{"formula": "Ge5Si11", "sg": "P1", "case": "Sb on Ge's site", "xc": "ML-DFT-HSE06", "remark": "further charges may be stable", "(+/0) donor level above the valence band [eV]": 1.05}
{"formula": "rhombohedral K2Zr(IO3)6", "sg": "R-3", "case": "O antisite on the K site", "xc": "ML-r²SCAN with HSE06 band edges", "remark": "further charges may be stable", "(+/0) donor level above the valence band [eV]": 1.37}